Crystal & Symmetry & System & Functional & Remark & Result \\
\hline
Sc3CuSbTe2Se2 & R3m & - & ML-hybrid DFT (HSE06) & - & estimated band gap 0.00 eV \\
Rb3ScV2Ga6O17 & P-1 & - & ML-DFT (r2SCAN) & - & hole mass 10.5 m_e \\
MgCd2P2 & P2_1/c & - & ML-r2SCAN+rVV10 & - & energy of formation -0.35 eV/atom \\
BeScAgAl & P-3m1 & - & ML-DFT (r2SCAN) & - & estimated band gap 0.00 eV \\
Ta5GeAlSn & P4/mmm & - & ML-DFT (r2SCAN) & - & energy of formation -0.18 eV/atom \\
Tl4ICl3 & Pm-3m & - & ML-r2SCAN+rVV10 & - & estimated band gap 2.23 eV \\
tellurium trioxide (11-2) & P2_1/c & from the bulk band edges & ML-hybrid DFT (HSE06) & - & ionization energy 10.08 eV \\
As4N4F8 & P2_1/c & - & ML-r2SCAN+rVV10 & - & bulk modulus 11.9 GPa \\
MnAs2O4 & P4_2/mbc & - & ML-r2SCAN+U & - & energy of formation -1.58 eV/atom \\
NaCuHfSe2S & Cmcm & (010) surface & ML-DFT (r2SCAN) & - & surface energy 0.32 J/m2 \\
a-Mg0.14Te0.14S0.72 & - & - & ML-DFT (r2SCAN) & a learned potential made the glass & static dielectric constant 10.0 \\
As solute in Al at 500 K & - & - & ML-DFT (r2SCAN) & - & free energy of segregation to grain boundaries -0.49 eV \\
CaNiF4 & Cmc2_1 & - & ML-r2SCAN+U & - & estimated band gap 5.18 eV \\
BaZrAs2 & R-3m & - & ML-DFT (r2SCAN) & - & plasma frequency 1.92 eV \\
C17H11WO & P-1 & - & ML-r2SCAN+rVV10 & - & estimated band gap 1.12 eV \\
a-Si0.4P0.33La0.17Ca0.1O1.98 & - & - & ML-r2SCAN+rVV10 & a learned potential made the glass & formation energy -2.99 eV/atom \\